ML-r²SCAN shifted to the HSE06 gap gives GaSi$_{3}$N$_{5}$ [P6$_{3}$/m, No. 176] a refractive index at 589 nm (E ⊥ c) of 2.02.
ML-r²SCAN+U predicts that K$_{6}$HfNi$_{3}$F$_{16}$ [P3m1, No. 156] has a vibrational Helmholtz energy A$_{vib}$ at 600 K of -119 meV/atom.
ML-DFT-r2SCAN gives RbC6 [P63/mmc] a reflectivity (550 nm) of 48.7 %.
ML-DFT-r2SCAN gives LaBO$_{2}$Te [Cc, No. 9] a conduction-band polaron mass of 3.05 m_0.
ML-DFT-HSE06 gives Al3BiO6 [Cm] an estimated minimum direct band gap of 4.79 eV.
ML-DFT-r2SCAN predicts that TiHf$_{4}$Zn [P4/mmm, No. 123] has an RMS Fermi velocity of 2.97 ×10⁵ m/s.
ML-r²SCAN+rVV10 shifted to the HSE06 gap predicts that Mn$_{2}$IBr$_{2}$ [C2/m, No. 12] has a coefficient of direct absorption for 589 nm light of 0.0 per μm.
ML-r²SCAN+rVV10 gives Ba2PdAl [R3m] a solar absorptance α$_{s}$ (opaque) of 39.8 %.